* Cs2Ni3F8 (cesium nickel fluoride) in I4_1, No. 80: ML-hybrid DFT (HSE06) predicted band gap 5.89 eV
* Mg2In2Te5 in C2: ML-DFT (r2SCAN) effective mass of electrons 0.236 m_0